Estimated by a model fitted to DFT

ML-estimated HSE06 gives Hf on Ge's site next to S on Ge's site in diamond-cubic Ge (Fd-3m) (remark: shallow levels aren't counted) an E(1+/0) - E_VBM of 0.27 eV. surrogate HSE06 predicts that diffusion of Al-site Sb via Al vacancies in θ-Al2O3 (C2/m) (-1 charge state) has a migration barrier of 3.17 eV. estimated r2SCAN gives diffusion of O-site Te via O vacancies in rocksalt MgO (Fm-3m) (-2 charge state) a migration barrier of 4.99 eV. ML-predicted HSE06 gives the Sn_B-Zr_B complex in h-BN a binding energy Eb for (Sn_B-Zr_B) (q = +2) from Sn_B (q = +1) + Zr_B (q = +1) (> 0 is attractive) of -0.58 eV. estimated HSE06 gives the Cu_Ca-Li_i complex in CaF2 (Fm-3m) a binding energy Eb for neutral pair from neutral constituents (> 0 is attractive) of 6.67 eV. estimated HSE06 gives the I_O-W_Hf complex in monoclinic HfO2 (remark: shallow levels aren't counted) an E(0/2-) - E_VBM of 4.95 eV. ML-HSE06 predicts that the Ag_Y-Zn_Y complex in cubic Y2O3 (Ia-3) has a binding energy Eb for EF = Ev + Eg/2 (> 0 is attractive) of -0.2 eV. surrogate HSE06 gives the Ge_Si-Li_i complex in 4H-SiC a binding energy Eb for (Ge_Si-Li_i) (q = -1) from Ge_Si (q = 0) + Li_i (q = -1) (> 0 is attractive) of 0.07 eV. surrogate HSE06 gives the Be_Ga-Y_Ga complex in wurtzite GaN (P6_3mc) a binding energy Eb for EF = Ev + Eg/2 (> 0 is attractive) of 0.2 eV. ML-estimated HSE06 predicts that the Cl_Si-Be_i complex in diamond cubic Si has a binding energy Eb for p-type limit, EF = Ev (> 0 is attractive) of -0.02 eV. ML-HSE06 gives Zn on Cu's site next to a vacancy of Cu in Cu2O (Pn-3m) a binding energy Eb for p-type limit, EF = Ev (> 0 is attractive) of 0.8 eV. ML-HSE06 predicts that Ca on Ga's site next to interstitial Cr in β-Ga2O3 (C2/m) has a binding energy Eb for neutral pair from neutral constituents (> 0 is attractive) of 3.67 eV. ML-HSE06 predicts that W migration by the interstitial mechanism in ZnSe (F-43m) (zinc-blende, charge 0) has a migration barrier of 1.19 eV. ML-estimated HSE06 predicts that Ba on Hf's site next to Hf on O's site in HfSiO4 (I41/amd) has a binding energy Eb for (Ba_Hf-Hf_O) (q = 0) from Ba_Hf (q = -2) + Hf_O (q = +2) (> 0 is attractive) of 2.86 eV. ML-estimated HSE06 gives Zr on W's site next to interstitial Se in 2H-WSe2 (P63/mmc) (remark: shallow levels aren't counted) an E(1-/2-) - E_VBM of 0.61 eV. ML-estimated HSE06 predicts that the S_O-Y_Zr complex in m-ZrO2 has a binding energy Eb for neutral pair from neutral constituents (> 0 is attractive) of 1.41 eV. ML-estimated HSE06 predicts that the Cd_Zn-V_O complex in B4 ZnO (remark: shallow levels aren't counted) has an E_CBM - E(2+/0) of 1.03 eV. surrogate HSE06 gives the Ag_Ga-Cl_i complex in zincblende GaP (F-43m) (remark: shallow levels aren't counted) an E(2-/3-) - E_VBM of 1.9 eV. surrogate HSE06 gives Sb on Si's site next to interstitial Ge in zinc-blende SiGe (F-43m) (an ordered alloy) a binding energy Eb for (Sb_Si-Ge_i) (q = +3) from Sb_Si (q = +1) + Ge_i (q = +2) (> 0 is attractive) of -0.65 eV. ML-r2SCAN predicts that diffusion of Sn-site Be via Sn vacancies in rutile SnO2 (P4_2/mnm) (-6 charge state) has a migration barrier of 1.83 eV. estimated r2SCAN gives Mn migration by the interstitial mechanism in AlN (P63mc) (wurtzite, charge +3) a migration barrier of 2.13 eV. ML-HSE06 predicts that H hopping between interstitial positions in zincblende ZnTe (F-43m) (+1 charge state) has a migration barrier of 0.54 eV. ML-HSE06 predicts that the P_Si-Y_Si complex in beta-Si3N4 (P6_3/m) (remark: shallow levels aren't counted) has an E(1+/0) - E_VBM of 0.42 eV. ML-predicted HSE06 gives the Al_Ga-Al_Ga complex in zincblende GaSb (F-43m) a binding energy Eb for p-type limit, EF = Ev (> 0 is attractive) of -0.03 eV. surrogate HSE06 predicts that Bi on C's site next to a vacancy of C in C (Fd-3m) has a binding energy Eb for neutral pair from neutral constituents (> 0 is attractive) of 11.49 eV. ML-predicted HSE06 predicts that Nb on La's site next to Si on La's site in hexagonal La2O3 (P-3m1) has a binding energy Eb for EF = Ev + Eg/2 (> 0 is attractive) of 0.45 eV. estimated HSE06 gives the V_O-Cu_i complex in wurtzite BeO (P6_3mc) (remark: shallow levels aren't counted) an E(1+/0) - E_VBM of 6.91 eV. ML-HSE06 gives the P_O-Fe_i complex in c-In2O3 a binding energy Eb for neutral pair from neutral constituents (> 0 is attractive) of 1.4 eV. estimated r2SCAN predicts that C hopping between interstitial positions in zincblende CdTe (F-43m) (+4 charge state) has a migration barrier of 1.19 eV. ML-estimated HSE06 gives the Nb_Al-Nb_La complex in rhombohedral LaAlO3 (R-3c) (remark: shallow levels aren't counted) an E(1+/0) - E_VBM of 4.34 eV. ML-estimated HSE06 predicts that N on S's site next to Zn on W's site in 2H-WS2 (P63/mmc) (remark: shallow levels aren't counted) has an E(2-/3-) - E_VBM of 1.25 eV. ML-r2SCAN predicts that diffusion of Ni-site Ru via Ni vacancies in fcc Ni (Fm-3m) has a migration barrier of 1.41 eV.